a-Hf₇₂B₂₈ by ML-DFT-r2SCAN (remark: a learned potential made the glass) -> mass per unit volume 12.9 g/cc